Machine-learning estimates, not calculations

ML-estimated r2SCAN+rVV10 predicts that an YCuO₂(112̄2)/SnF₃(100) stack has a work of separation (WoS) of 1.07 J/m2. ML-estimated r2SCAN+rVV10 gives a Zr₂Ni(101)/silver(111) stack a work of separation (WoS) of 2.6 J/m2. ML-estimated r2SCAN+rVV10 predicts that Sr(111) on YB6(111) (calcium hexaboride structure) (remark: this method has passed no lab check, and failed one on pairs that react) has an interfacial cleavage energy of 1.32 J/m2. ML-estimated r2SCAN+rVV10 gives Al3Sc(111) on Pd-ended PdCoO2(0001) (delafossite structure) (remark: this method has passed no lab check, and failed one on pairs that react) an interfacial cleavage energy of 5.17 J/m2. ML-estimated r2SCAN+rVV10 predicts that P-3m1 MgBe2N2(0001) on R-3m B6P(01-12) has a work of separation (WoS) of 2.42 J/m2. ML-estimated r2SCAN+rVV10 predicts that a neodymium aluminate (101̄4)/indium tantalate (110) stack has a work of separation (WoS) of 2.09 J/m2. ML-estimated r2SCAN+rVV10 predicts that a gallium phosphide (110)/thallium bismuth telluride (101̄4) stack has a work of separation (WoS) of 0.55 J/m2. ML-estimated r2SCAN+rVV10 predicts that a LiGa(110)/YAG(110) stack (remark: this method failed a lab check: work of separation) has a work of separation (WoS) of 1.91 J/m2. ML-estimated r2SCAN+rVV10 predicts that Fm-3m SrS(100) on R-3m CuCrO2(1-102) has a work of separation (WoS) of 0.79 J/m2. ML-estimated r2SCAN+rVV10 gives a TbMg(100)/zinc metavanadate (201) stack (remark: this method failed a lab check: work of separation) a work of separation (WoS) of 3.71 J/m2. ML-estimated r2SCAN+rVV10 predicts that a Pt₅Se₄(001)/FeCo(110) stack has a work of separation (WoS) of 2.41 J/m2. ML-estimated r2SCAN+rVV10 predicts that a CuAl(101̄)/Ca₃Ti₂O₇(100) stack (remark: this method failed a lab check: work of separation) has a work of separation (WoS) of 1.48 J/m2.